{"compound": "crystalline HfVN2 on amorphous Al2O3 with 4.5 O/nm² between them", "method": "ML-r²SCAN", "remark": "a learned potential made the glass", "unrelaxed W_sep [J m-2]": 3.9}
{"compound": "largely disordered Cd3Ca on amorphous HfO2 with 2 O/nm² between them", "method": "ML-r²SCAN", "remark": "a learned potential made the glass", "unrelaxed W_sep [J m-2]": 2.8}
{"compound": "largely disordered LuLa on amorphous HfO2 with 4.5 O/nm² between them", "method": "ML-r²SCAN", "remark": "a learned potential made the glass", "unrelaxed W_sep [J m-2]": 4.2}
{"compound": "crystalline SiC on amorphous ZrO2 with 4.5 O/nm² between them", "method": "ML-r²SCAN", "remark": "a learned potential made the glass", "unrelaxed W_sep [J m-2]": 3.8}
{"compound": "amorphous HfO2–AuGa interface, with 7 O/nm² at the interface", "method": "ML-r²SCAN", "remark": "a learned potential made the glass", "unrelaxed W_sep [J m-2]": 3.4}
{"compound": "amorphous Al2O3–AgFe interface", "method": "ML-r²SCAN", "remark": "a learned potential made the glass", "unrelaxed W_sep [J m-2]": 0.5}
{"compound": "Zn3Ca on amorphous Al2O3", "method": "ML-r²SCAN", "remark": "a learned potential made the glass", "unrelaxed W_sep [J m-2]": 1.9}
{"compound": "amorphous ZrO2–crystalline GaPt interface", "method": "ML-r²SCAN", "remark": "a learned potential made the glass", "unrelaxed W_sep [J m-2]": 1.3}